Surrogate-model predictions

compound & space group & case & functional & remark & result \\
\hline
monoclinic Ga2O3 & - & Li_i–H_i center & surrogate DFT-HSE06 & shallow levels aren't counted & (2+/0) defect level above the top of the valence band 4.06 eV \\
wurtzite GaN & #186 & V_Ga–Si_Ga center & estimated DFT-HSE06 & - & binding energy E_b (Si_Ga (q = +1) + V_Ga (q = -2) → (Si_Ga-V_Ga) (q = -1), isolated defects minus complex) 1.23 eV \\
diamond cubic Si & Fd-3m & Cl on Si's site next to Sn on Si's site & ML-DFT-HSE06 & shallow levels aren't counted & (2+/+) defect level above the top of the valence band 0.55 eV \\
3C-SiC & - & vanadium hopping between interstitial positions, q = +2 & ML-DFT-r2SCAN & - & migration barrier 2.48 eV \\
CuAu-I ordered InGaAs2 & P-4m2 & C on In's site next to Si on Ga's site, an ordered alloy & ML-estimated DFT-HSE06 & - & binding energy E_b (C_In (q = +1) + Si_Ga (q = +1) → (C_In-Si_Ga) (q = +2), isolated defects minus complex) -0.18 eV \\
monoclinic ZrO2 & - & Nb_Zr–In_Zr center & ML-predicted DFT-HSE06 & - & binding energy E_b (In_Zr (q = -1) + Nb_Zr (q = 0) → (In_Zr-Nb_Zr) (q = -1), isolated defects minus complex) 0.07 eV \\
α-quartz SiO2 & P3221 & Hf on Si's site next to P on O's site & surrogate DFT-HSE06 & - & binding energy E_b (p-type limit, E_F = E_v, isolated defects minus complex) 3.23 eV \\
quartz-type GeO2 & - & Cu_i–Mg_Ge center & ML-estimated DFT-HSE06 & shallow levels aren't counted & (+/0) defect level above the top of the valence band 1.84 eV \\
beta-Si3N4 & #176 & interstitial vanadium paired with Ca at the Si position & estimated DFT-HSE06 & - & binding energy E_b (Ca_Si (q = -1) + vanadium_i (q = +2) → (Ca_Si-vanadium_i) (q = +1), isolated defects minus complex) 2.36 eV \\
zinc-blende GaSb & F-43m & Ta on Ga's site next to Te on Sb's site & ML-DFT-HSE06 & - & binding energy E_b (Ta_Ga (q = 0) + Te_Sb (q = +1) → (Ta_Ga-Te_Sb) (q = +1), isolated defects minus complex) 0.2 eV \\
MgO & Fm-3m & interstitial Be next to interstitial Mn & ML-DFT-HSE06 & - & binding energy E_b (Be_i (q = +2) + Mn_i (q = +4) → (Be_i-Mn_i) (q = +6), isolated defects minus complex) -2.3 eV \\
cubic CeO2 & - & V_Ce–P_O center & ML-estimated DFT-HSE06 & shallow levels aren't counted & (5+/3+) defect level below the bottom of the conduction band 2.35 eV \\
diamond-cubic Ge & #227 & Zn_Ge–N_Ge center & ML-estimated DFT-HSE06 & - & binding energy E_b (N_Ge (q = +1) + Zn_Ge (q = -2) → (N_Ge-Zn_Ge) (q = -1), isolated defects minus complex) 1.41 eV \\
tetragonal SnO & - & N hopping between interstitial positions, q = +1 & ML-estimated DFT-r2SCAN & - & migration barrier 1.14 eV \\
wurtzite BeO & - & S hopping between interstitial positions, q = 0 & ML-predicted DFT-HSE06 & - & migration barrier 1.47 eV \\
HfSiO4 & #141 & Ti_Hf–N_O center & surrogate DFT-HSE06 & shallow levels aren't counted & (2−/3−) defect level above the top of the valence band 6.87 eV \\